Estimated by a model fitted to DFT

surrogate r²SCAN+rVV10 run on ZrGeO4(112) [I41/a]/TbAsO4(100) [I41/amd] junction finished: ideal work of separation (W_sep) = 1.8 J/m^2
surrogate r²SCAN+rVV10 run on CaAg(010) [Cmcm]/HfIr3(111) [Pm-3m] junction finished: ideal work of separation (W_sep) = 2.6 J/m^2